# Machine-learning estimates for materials that may not exist (not calculations)

Cs3CuAuI3Br3 (I4/mmm); ML-r2SCAN; magnetisation 0.01 T
VTe2O6 (P4cc); ML-r2SCAN+U; magnetisation 0.04 T
Nb2VIn (Cmcm); ML-r2SCAN; magnetisation 0.01 T
MnAs2O5 (Cc); ML-r2SCAN+U; magnetisation 0.00 T